{"formula": "a-Ge₂₄Si₂₁As₃₁Te₂₄ (at.%)", "xc": "ML-r2SCAN with HSE06's shift", "remark": "a learned potential made the glass; this method failed a lab check", "predicted Tauc gap [eV]": 0.66}
{"formula": "a-SiO₂–P₂O₅–WO₃ (89.2 mol% SiO₂, 7.5 mol% P₂O₅, 3.2 mol% WO₃)", "xc": "ML-r2SCAN with HSE06's shift", "remark": "a learned potential made the glass; this method failed a lab check", "predicted Tauc gap [eV]": 5.85}
{"formula": "a-Sn₁₀Te₂₇S₆₃ (at.%)", "xc": "ML-r2SCAN with HSE06's shift", "remark": "a learned potential made the glass; this method failed a lab check", "predicted Tauc gap [eV]": 1.05}
{"formula": "amorphous Ti13Se69S18", "xc": "ML-r2SCAN with HSE06's shift", "remark": "a learned potential made the glass; this method failed a lab check", "predicted Tauc gap [eV]": 1.42}
{"formula": "a-ZnO–TeO₂–TiO₂ (56 mol% ZnO, 39 mol% TeO₂, 5 mol% TiO₂)", "xc": "ML-r2SCAN with HSE06's shift", "remark": "a learned potential made the glass; this method failed a lab check", "predicted Tauc gap [eV]": 3.68}
{"formula": "amorphous Si91Y9 oxynitride with 10% N", "xc": "ML-r2SCAN with HSE06's shift", "remark": "a learned potential made the glass; this method failed a lab check", "predicted Tauc gap [eV]": 5.96}
{"formula": "a-Hf₁₃Si₃₅Se₅₂ (at.%)", "xc": "ML-r2SCAN with HSE06's shift", "remark": "a learned potential made the glass; this method failed a lab check", "predicted Tauc gap [eV]": 1.95}
{"formula": "a-Nb₀.₅₆Sn₀.₄₄O₁.₈₆N₀.₂₈", "xc": "ML-r2SCAN with HSE06's shift", "remark": "a learned potential made the glass; this method failed a lab check", "predicted Tauc gap [eV]": 3.33}